Ni₃Pt/amorphous HfSiO₄ gate stack
functional: ML-r²SCAN
remark: a learned potential made the glass; this method failed a lab check
effective gate work function φm,eff: 4.76 eV

Mn/amorphous HfO₂ gate stack
functional: ML-r²SCAN
remark: a learned potential made the glass; this method failed a lab check
effective gate work function φm,eff: 4.05 eV